Machine-learning estimates for real and hypothetical materials (not calculations).

TiSnWO7 (space group R3m) | ML-r²SCAN | electron effective mass 1.6 mₑ
Ba18Ca10Sb6As5S11 (space group F-43m), (100) surface | ML-r2SCAN+rVV10 | electron work function 2.6 eV